Estimates for ideal, clean interfaces

| Formula | Functional | Remark | Work of separation [J/m²] |
|---|---|---|---|
| Pm-3m HoRh(110) on P-3m1 CaZn2As2(10-11) | ML-predicted r2SCAN+rVV10 | this method failed a lab check: work of separation | 1.69 |
| CsCl-type HoHg(110)/orthorhombic Ag₂BaSnS₄(001) interface | ML-predicted r2SCAN+rVV10 | this method failed a lab check: work of separation | 1.86 |
| Pm-3m SrZrO3(110) on I-42d AgAlSe2(101) | ML-predicted r2SCAN+rVV10 | - | 1.13 |
| α2-Ti₃Al(0001)/trigonal Hf₂N₂S(0001) interface | ML-predicted r2SCAN+rVV10 | this method failed a lab check: work of separation | 3.03 |
| tetragonal CuGaS₂(101)/monoclinic LaVO₄(001) interface | ML-predicted r2SCAN+rVV10 | - | 0.52 |
| rock-salt TbTe(100)/tetragonal V₈N(110) interface | ML-predicted r2SCAN+rVV10 | - | 2.17 |
| orthorhombic TiSi(001)/orthorhombic Y₃TaO₇(110) interface | ML-predicted r2SCAN+rVV10 | this method failed a lab check: work of separation | 2.15 |
| hexagonal Re(0001)/rosiaite-type PbSb₂O₆(112̄0) interface | ML-predicted r2SCAN+rVV10 | this method failed a lab check: work of separation | 2.83 |
| Fdd2 Y3Ge5(010) on Pnma MoGe2(100) | ML-predicted r2SCAN+rVV10 | - | 2.13 |
| orthorhombic Ag₂GeS₃(100)/cubic KBr(110) interface | ML-predicted r2SCAN+rVV10 | - | 0.27 |
| tetragonal Ta₃B₂(110)/cubic BeSe(110) interface | ML-predicted r2SCAN+rVV10 | this method failed a lab check: work of separation | 1.94 |
| tetragonal TaO₂(100)/fcc Pd(100) interface | ML-predicted r2SCAN+rVV10 | - | 2 |
| A15 Nb₃Te(110)/cubic Bi₄Si₃O₁₂(110) interface | ML-predicted r2SCAN+rVV10 | this method failed a lab check: work of separation | 2.69 |
| Ce(111) on Ta-ended Ta2AlC(0001) (211 MAX structure) | ML-predicted r2SCAN+rVV10 | this method has passed no lab check, and failed one on pairs that react | 3.59 |
| Ce(001) on Ta-ended TaN(10−11) (tungsten carbide structure) | ML-predicted r2SCAN+rVV10 | this method has passed no lab check, and failed one on pairs that react | 3.16 |
| Al(111) on VC(110) (rock salt structure) | ML-predicted r2SCAN+rVV10 | this method has passed no lab check, and failed one on pairs that react | 3.64 |